Estimates, from a fitted model

# ML-estimated highest Raman-active frequency [cm-1]
Rb3Ni2I9, 212
K2IrI6, 191
orthorhombic BSnTa (Pnma), 638
rhombohedral TiAl3Ag2S8 (R-3m), 468
Cs0.1Na1.9S, 233
ScBiSe3, 245
Fe0.5Ga0.5As2, 323
H4BrN4, 3306
Rb3MoO8, 912
Ce2WNiO6, 683
cubic Nb0.72O0.08CoSb (F-43m), 322
Ba2FeSO6, 1056
RbCoC2, 1724
Sb0.96Ge0.04, 166
MnFe2O5, 714
CuFe0.95Mn0.05O2, 679
Rb2Sc2S5, 419
CeAgSn2, 170
rubidium copper trifluoride, 485
AgS2, 481
Ca2FeF6, 495
trigonal Gd3IrO9V (P3), 813
Rb2PdO2, 505
Sr2Mg0.2Zn0.8Ge2O7, 876
MnTl2SiTe4, 350
TeBi2S2, 234
Ni0.42Cu0.58Fe2O4, 685
Sr6HfTe2Mo2O16, 876
Pb3Co0.86Ir1.14O6, 643
YbSc2PBr2O6, 995
Mn0.6Fe0.4CO3, 1446
K2LaYbSe4, 190